- Sr3Al2Cu2As4 (P-3m1): ML-r2SCAN ε2 at 3 eV excluding the intraband (Drude) term 11.8
- SrAuH3 (Cmc21): ML-r²SCAN with spin–orbit coupling energy separation of the spin-split valence bands 12.57 meV
- Cr4Bi2O9 (P-3c1): ML-r²SCAN+U shifted to the HSE06 gap long-wavelength birefringence 0.036
- RaLuAuSe3 (Cmcm): ML-r2SCAN highest infrared intensity among the vibrational modes 331 km/mol
- SrCaAg2P2 (P-3m1), T = 300 K: ML-r2SCAN median lifetime of the phonons responsible for heat conduction 6.7 ps
- Co–Nb–B metallic glass (65 at.% Co, 11 at.% Nb and 24 at.% B): ML-r2SCAN (remark: a learned potential made the glass) mean coordination number (MCN) 12.0
- CaSnF6 (R-3), substitutional O on the F site: ML-HSE06 (remark: further charges may be stable) donor ionization energy (+1/0) 6.12 eV
- Li3Y2ScSe6 (C2/m): ML-r2SCAN Δn 0.263
- Y3LaO (I4/mmm): ML-r2SCAN AU 0.57
- Sr9Cu2As12Ir4 (P2/m): ML-r²SCAN+rVV10 intensity reflection coefficient at 550 nm 37.3 %
- ordered In0.25Ga0.75Te (P21/c): ML-r²SCAN with spin–orbit coupling conduction band spin-splitting energy 0.0 meV
- La2Ga14Fe2NiPd2 (I4/mmm): ML-r²SCAN+rVV10 energy change from FM to the most stable non-FM ordering -38 meV per magnetic atom